Surrogate-model predictions for materials that may not exist (not calculations):

ML-r²SCAN predicts that the hydrogen–boron anti-site defect pair in B3N3H12 (P2_1/m) (charge: 0) has an antisite pair formation energy (nearby sites) of 1.66 eV.

ML-r²SCAN gives NiCu4Zn4 (I4/mmm) an elastic shear modulus of 45.0 GPa.